| Formula | Symmetry | Method | Widest phonon gap [cm-1] |
|---|---|---|---|
| ZrSc7Co2C5 | Cmmm | ML-r2SCAN meta-GGA | 58 |
| VMg2 | Immm | ML-r2SCAN meta-GGA | 2 |
| trigonal B2 Ni1 O8 Si2 | P-31m | ML-r2SCAN meta-GGA | 50 |
| LaHg3Pb5O6 | Immm | ML-r2SCAN meta-GGA | 32 |
| trigonal Cu1 Pd2 S3 | P-3m1 | ML-r2SCAN meta-GGA | 24 |
| Rb2PtBr4 | P4/mmm | ML-r2SCAN+rVV10 | 38 |
| rhombohedral Co1 Ga1 O6 Sc2 | R3 | ML-r2SCAN+U | 19 |
| CaGa2 | P6/mmm | ML-r2SCAN meta-GGA | 5 |
| V3B12AsO16 | P2/c | ML-r2SCAN+U | 33 |
| Ce2NiSe4 | Pmm2 | ML-r2SCAN meta-GGA | 8 |
| triclinic Ga3 La1 O6 | P-1 | ML-r2SCAN meta-GGA | 16 |
| monoclinic Ge1 Ni1 O3 | C2/m | ML-r2SCAN+rVV10 | 47 |
| monoclinic Au3 Ir2 | P2<sub>1</sub>/c | ML-r2SCAN meta-GGA | 0 |
| BaLaAgTe2Se | Cmcm | ML-r2SCAN+rVV10 | 0 |
| monoclinic Ag1 Ga1 S4 | P2/c | ML-r2SCAN meta-GGA | 80 |
| cubic Al2 Cd3 Ge3 O12 | Ia-3d | ML-r2SCAN meta-GGA | 111 |